# Estimates from a network trained on simulations for materials that may not exist (not simulated directly)

* LiIO4 (P21/c, No. 14), vacancy on the O sublattice: ML-DD-RSH-CAM (remark: further charges may be stable) transition level above valence band (+1/0) 2.57 eV
* R-3m PdCoO2 (01-15)/Fm-3m SrTe (100) interface: ML-r2SCAN+rVV10 (remark: this method failed a lab check) work of separation 1.43 J/m²
* KUO(PO4)F (P4/nmm, No. 129): ML-r2SCAN+U and HSE06 static permittivity 9.3
* NaCuHfSe3 (Pnma, No. 62): ML-r2SCAN mean electron mass 0.79 electron masses
* Zr2ScIn2Mo3N6 (C2/m): ML-r2SCAN mean linear thermal expansion at 300 K 7.8 ppm/K
* YRh3 (Pm-3m, No. 221): ML-r2SCAN resistivity at 300 K 15.8 μΩ cm
* interface of Zn0.125Cd0.875S0.5Te0.5 with InP on InP(001): ML-HSE06 with spin–orbit coupling (remark: this method failed a lab check) electron barrier from the first layer into the second -0.05 eV
* Cu (100)/monolayer GeSe contact: ML-r2SCAN+rVV10 unrelaxed work of separation 1.34 J/m²
* Sc3RhIr2 (Cmmm, No. 65): ML-r2SCAN energy of formation -1.11 eV per atom
* Ti7CoRh6 (11-20) surface (R-3, No. 148): ML-r2SCAN work function 4.06 eV
* amorphous Ge58N42 at 2.248 g/cm³: ML-r2SCAN (remark: a learned potential made the glass) static dielectric constant 16.4
* Ir (Fm-3m), dilute Al solute: ML-r2SCAN heat of solution from its element -1.69 eV
* Ba3Zn3CuAu3 (211) surface (Pm-3m, No. 221): ML-r2SCAN adsorption energy of H by r2SCAN -0.36 eV
* WNi5Ir6 (Im-3m, No. 229): ML-r2SCAN energy of formation -0.02 eV per atom
* Cd14GeTe16 (I-42m): ML-HSE06 predicted band gap 1.08 eV
* amorphous Sb9Sn12Te54Se25: ML-r2SCAN+rVV10 (remark: a learned potential made the glass) density 5.62 g/cm³
* ZnPdSn2O6 (Pc, No. 7): ML-HSE06 predicted band gap 2.22 eV
* Co5Ga4Te2 (R-3m, No. 166): ML-r2SCAN predicted band gap 0.00 eV
* GaTeI (121) surface (Pnnm, No. 58): ML-r2SCAN+rVV10 ionization potential 5.95 eV
* Re on top of Si (001), with Te segregated at the interface: ML-r2SCAN with HSE06 band edges (remark: this method failed a lab check) electron barrier 0.40 eV
* HfZn11Al (P2/m, No. 10): ML-r2SCAN energy of formation -0.10 eV per atom
* NbC (001) (rock salt type)/W (110) interface: ML-r2SCAN+rVV10 (remark: this method failed a lab check) work of separation 3.98 J/m²
* amorphous In61La14Ba13Ga12 oxide: ML-r2SCAN (remark: a learned potential made the glass) static dielectric constant 16.3
* InGaSn (R-3m, No. 166): ML-r2SCAN predicted band gap 0.00 eV
* LiPt2Ge (221) surface (Fm-3m, No. 225): ML-r2SCAN surface energy 0.83 J/m²
* NdAl3C3 (01-12) surface (R3m, No. 160): ML-r2SCAN+rVV10 surface energy 1.76 J/m²
* amorphous silicon strontium tantalum oxynitride (Sr/(Si+Sr+Ta) = 0.21, Ta/(Si+Sr+Ta) = 0.17, N/(N+O) = 0.38): ML-r2SCAN (remark: a learned potential made the glass) formation energy -2.24 eV/atom
* CoRuB (Pnma, No. 62): ML-r2SCAN predicted band gap 0.00 eV
* a-La0.47Al0.42Ge0.11O1.555: ML-r2SCAN (remark: a learned potential made the glass) static dielectric constant 16.1
* P63/mmc CuScO2 (11-20)/P63/mmc Ti2AlN (0001) interface: ML-r2SCAN+rVV10 (remark: this method failed a lab check) work of separation 2.98 J/m²
* K2Sn2O3 (I213, No. 199): ML-HSE06 electronic permittivity 4.32
* CoGa2S4 (I-42m, No. 121): ML-r2SCAN+rVV10 mean lattice thermal conductivity with one isotope of each element at 300 K by the Boltzmann equation in r2SCAN 21.6 W/(m K)